| compound | functional | remark | work of separation [J/m²] |
|---|---|---|---|
| Mo3Si (110) (Pm-3n)/ScAlN2 (010) (Pmc2_1) [wurtzite (10-10)] | ML-r2SCAN+rVV10 | this method failed a lab check | 3.03 |
| InP (100) (F-43m)/GeTe (110) (Fm-3m), coincidence cell 3 | ML-r2SCAN+rVV10 | this method failed a lab check | 0.96 |